These calculated values have been blurred a little, so none is exact

approximate HSE06 predicts that a vacancy on the O site beside a Nb_Sn substitution in tetragonal rutile SnO2 has an energy of the +3/+1 transition above the valence band top of 2.26 eV.

approximate HSE06 gives C replacing a Ga atom next to a F_i interstitial in wurtzite GaN (remark: C_Ga–F_i can rearrange into a lower defect) a +1/0 ionization level above the VBM of 0.43 eV.

approximate HSE06 predicts that Ga on the Al site in theta-Al2O3 (remark: at or just beyond a band edge in HSE06) has a (0/-1) level measured from the valence band maximum of 6.66 eV.

approximate HSE06 predicts that F on O's site next to a vacancy of Hf in monoclinic HfO2 (space group P21/c) (remark: the host may rearrange around F_O–v_Hf(0); the host may rearrange around F_O–v_Hf(-1)) has a ε(0/-1) − E_V of 2.23 eV.

approximate HSE06 predicts that Si on In's site next to a vacancy of Ga in CuAu-I ordered InGaAs2 (space group P-4m2) (an ordered alloy) (remark: Si_In–v_Ga can rearrange into a lower defect) has a ε(-1/-2) above the valence band maximum of 0.29 eV.